| Crystal | Functional | Remark | n-type barrier height [eV] |
|---|---|---|---|
| ZnO(0001)/CaAl2 interface | ML-r2SCAN with HSE06 band edges | this method failed a lab check | -0.5 |
| β-Ga2O3(100)/Ti2Pd3 interface | ML-r2SCAN with HSE06 band edges | this method failed a lab check | 0.2 |
| 4H-SiC(0001)/ScFe2 interface | ML-r2SCAN with HSE06 band edges | this method failed a lab check | 1.3 |
| ZnTe(001)/IrSn2 interface | ML-r2SCAN with HSE06 band edges | this method failed a lab check | 1.3 |